{"compound": "rhombohedral TlAlTe2", "space_group": "R-3m", "system": "aluminum antisite on the thallium site", "method": "ML-r2SCAN+rVV10 with HSE06 band edges", "remark": "further charges may be stable", "(+/0) donor level above the valence band [eV]": 0.27}
{"compound": "amorphous hafnium zirconium silicon oxide (Hf0.47Zr0.37Si0.16O2)", "method": "ML-r2SCAN+rVV10", "remark": "a learned potential made the glass", "gravimetric density [g/cm^3]": 6.85}
{"compound": "OsSn/a-HfSiO4 interface", "method": "ML-DFT-r2SCAN", "remark": "a learned potential made the glass; this method failed a lab check", "effective gate work function φm,eff [eV]": 4.55}
{"compound": "BaMg2P2", "space_group": "P-3m1", "system": "Te on P's site", "method": "ML-r2SCAN+rVV10 with HSE06 band edges", "remark": "further charges may be stable", "(+/0) donor level above the valence band [eV]": 1.77}
{"compound": "Cmcm V2B3(111) on P63/mmc GaSe(0001)", "method": "ML-r2SCAN+rVV10", "remark": "this method failed a lab check", "work of separation per unit area [J m-2]": 0.49}
{"compound": "Fm-3m Rb2Te(110) on P21/m V2O5(001)", "method": "ML-r2SCAN+rVV10 with HSE06 band edges", "valence-band edge of Rb2Te above that of V2O5 [eV]": 2.13}
{"compound": "tetragonal MgZr6Ti2C6", "space_group": "P4/mmm", "method": "ML-DFT-HSE06", "predicted bandgap [eV]": 0.00}
{"compound": "a-NbLaGeOx (Nb:La:Ge = 48:44:8)", "method": "ML-r2SCAN+rVV10", "remark": "a learned potential made the glass", "gravimetric density [g/cm^3]": 5.41}